Predictions of a model fitted to DFT for materials that may not exist (not calculations):

SnCo₂Ir₃ (P6/mmm, #191)
functional: ML-r2SCAN
interband ε_2 at 3 eV: 15.8

ScAl3GaAg2IrRu (F-43m)
functional: ML-r2SCAN
interband ε_2 at 3 eV: 13.4

TaRuAlPd (R3m)
functional: ML-r2SCAN
interband ε_2 at 3 eV: 21.4

NbGa3Zn2 (P-42c)
functional: ML-r2SCAN
interband ε_2 at 3 eV: 27.5

Y2CoAu (P4/m)
functional: ML-r2SCAN
interband ε_2 at 3 eV: 9.6

LaYPd₄Ga₂ (P6̄2m, #189)
functional: ML-r2SCAN
interband ε_2 at 3 eV: 10.4

ZnRhIrSi (Pmmm)
functional: ML-r2SCAN
interband ε_2 at 3 eV: 13.1

Ca₂Sc₂Sn₂O (I4/mmm, #139)
functional: ML-r2SCAN
interband ε_2 at 3 eV: 11.1